Machine-learning estimates, not calculations

anatase TiO2, Ru interstitial with charge +1
functional: estimated r2SCAN
long-range migration barrier: 1.26 eV

GaAs in F-43m, phosphorus migration by the interstitial mechanism, zinc-blende, charge +3
functional: ML-HSE06
migration enthalpy: 1.31 eV

4H-SiC, Nb_C–V_C pair carrying total charge -1
functional: surrogate HSE06
activation energy for migration: 4.76 eV

ZrO2 in P42/nmc, Ni migration by the interstitial mechanism, tetragonal, charge +1
functional: ML-HSE06
migration barrier: 1.76 eV

ZnO, Mn_Zn + V_Zn complex in charge state -1, wurtzite
functional: estimated HSE06
long-range migration barrier: 1.25 eV